# Machine-learning estimates for possibly hypothetical materials (not first-principles results)

With ML-DFT (r2SCAN), we obtain for the (110) surface of Cs2HgGe in Cmcm a surface energy σ of 0.19 J/m². Calculations on the lanthanum zinc germanide LaZnGe in I41md with ML-DFT-PBEsol yield a bulk resistivity at room temperature of 76 micro-ohm cm. Calculations on LaSb(100) [Fm-3m] on In2O3(100) [Ia-3] with ML-r²SCAN+rVV10 with HSE06 band edges (remark: this method failed a lab check) yield an n-type Schottky barrier height of -0.43 eV. With ML-DFT (r2SCAN), we obtain for the yttrium cobalt aluminum sulfide Y3CoAlS7 in P63 a CBM effective mass of 7.9 m_0. With ML-r²SCAN on a learned potential's paths, we obtain for silicon vacancy migration in hafnium disilicide in Cmcm (path: the easiest) a barrier height for migration of 0.30 eV. With ML-DFT (r2SCAN), we obtain for amorphous Si55Zr38Mg7 oxynitride with 72% N (remark: a learned potential made the glass) an ε(0) of 15.8. With ML-r²SCAN with HSE06's shift, we obtain for Al24.8Mg8.7P5.9O60.6 glass (remark: a learned potential made the glass; this method failed a lab check) an estimated E_Tauc of 5.72 eV. Calculations on intermetallic Ti3Pt5 in P4/mmm with ML-DFT (r2SCAN) yield a bulk modulus B0 of 223 GPa.